Neural-network predictions for real and hypothetical materials.

compound; space group; system; functional; remark; result
Pt3Pb on top of Ga2AsSb(001); -; -; ML-DFT (r2SCAN); -; interfacial energy γ -0.63 J m-2
AlSbO4; I41/amd; Ag on Al's site; ML-hybrid DFT (HSE06); further charges may be stable; ε(+/0) − Ev 0.52 eV
BSSb2; P4/nmm; -; ML-PBEsol+SOC; -; resistivity ρ at 300 K 20.1 μΩ cm
Cs2MgCd2SiTe4Se2; C2/m; temperature: 300; ML-r2SCAN+rVV10; -; directionally averaged lattice thermal conductivity κl at 300 K for a monoisotopic composition (Peierls–Boltzmann equation, r2SCAN) 0.321 W/m·K
Mg2Ge2As3P; P1; -; ML-DFT (r2SCAN); -; average electron effective mass 0.30 m₀
Th3GeO4; P21/c; -; ML-DFT (r2SCAN); -; average electron effective mass 1.02 m₀
BiAsO3; P2/m; -; ML-optB86b-vdW; -; predicted Eg 2.41 eV
Sc2InSe; R3m; -; ML-DFT (r2SCAN); -; shear modulus μ 40.4 GPa
Ti7Sb2N9; R-3m; neutral V_N, N-rich; ML-DFT (r2SCAN); -; formation energy E_f 1.99 eV
ScAlGeO5; Pbam; Ge_Al–Al_Ge double antisite, charge: 0; ML-DFT (r2SCAN); -; energy cost of swapping two nearby atoms 0.58 eV
P6/mmm SrPd5(0001) on Pmn21 AgCd2GaS4(100); -; -; ML-r2SCAN+rVV10 with HSE06 band edges; this method failed a lab check; electron injection barrier 0.57 eV
LaLu3Ge3Pt8Au4; Pnma; -; ML-DFT (r2SCAN); -; ħω_p 2.70 eV
La3PO4; P63; H_i, in the growth that favours it most; ML-r2SCAN with HSE06 band edges; further charges may be stable; formation energy (EF = Eg/2) 0.49 eV
Ba3Ag2Al3; Cmcm; -; ML-DFT (r2SCAN); -; K0 29.5 GPa
diphosphorus trisulfide (P2S3); C2/m; P_S–S_P double antisite, charge: 0; ML-r2SCAN+rVV10; -; energy cost of swapping two nearby atoms 2.30 eV
Mn3Cr3Cd8; R-3m; -; ML-r2SCAN+rVV10; -; ħω_p 3.20 eV
Rb2LiAsS4; P-1; (0 1 0) slab, from the bulk band edges; ML-r2SCAN+rVV10; -; valence band maximum below the vacuum level 4.59 eV
AuSn on top of GaN(10-10); -; -; ML-DFT (r2SCAN); -; interfacial energy γ 1.34 J m-2
Mg2Au9Ga; P4/mmm; -; ML-hybrid DFT (HSE06); -; predicted Eg 0.00 eV
Zr2PdSi2; C2/m; -; ML-DFT (r2SCAN); -; K0 161 GPa
Sr2CaMoSe6; Fdd2; -; ML-r2SCAN+rVV10; -; formation energy from the elements -1.49 eV/atom
MoO(VO4); P4/n; (0 0 1) slab; ML-DFT (r2SCAN); -; valence band maximum below the vacuum level 6.22 eV
amorphous Hf55Y45 oxynitride with 22% N; -; -; ML-DFT (r2SCAN); a learned potential made the glass; static dielectric constant 20.9
carbon dioxide (CO2); Pbca; H_i; an ML model of the study of a defect (r2SCAN, against HSE06's band edges, with one trapped carrier's self-interaction removed); further charges may be stable; E_f(defect) at EF = (EV + EC)/2 for the most favorable chemical potentials 2.25 eV